Approximate values from a learned model for materials that may not exist (not simulated directly).

formula; space group; case; method; remark; (0/+1) thermodynamic transition level below the conduction band edge [eV]
orthorhombic Sr4RhTaO8; Cmmm; N_O; ML-r²SCAN with HSE06 band edges; further charges may be stable; 2.91
HgCdO2; R-3m; Tm on Cd's site; ML-HSE06 hybrid DFT; "further charges may be stable; 4f levels left out"; 0.05
orthorhombic La2SnS5; Pbam; H_i; ML-r²SCAN with HSE06 band edges; further charges may be stable; 0.00
orthorhombic Ba2SrAs4; Fdd2; C_As; ML-r²SCAN+rVV10 with HSE06 band edges; further charges may be stable; 0.48
Mg2SiO4; Fd-3m; N on O's site; ML-r²SCAN with HSE06 band edges; further charges may be stable; 5.16
orthorhombic TiGeO4; Cmmm; Cl_O; ML-r²SCAN with HSE06 band edges; further charges may be stable; 0.09
Ge7Si9; Pm; Sb on Ge's site; ML-r²SCAN with HSE06 band edges; further charges may be stable; 0.01
monoclinic Cu2CdGeTe2S2; C2; Sb_Ge; ML-r²SCAN with HSE06 band edges; further charges may be stable; 0.41
rhombohedral Ba3ZnPtSe6; R-3c; N_Se; ML-r²SCAN with HSE06 band edges; further charges may be stable; 1.70
monoclinic gallium tantalate; P2/c; N_O; ML-r²SCAN with HSE06 band edges; further charges may be stable; 3.58
orthorhombic boron thiophosphate; I222; Br_S; ML-r²SCAN+rVV10 with HSE06 band edges; further charges may be stable; 1.76
triclinic Al3AsSe6; P-1; Se_As; ML-HSE06 hybrid DFT; further charges may be stable; 1.52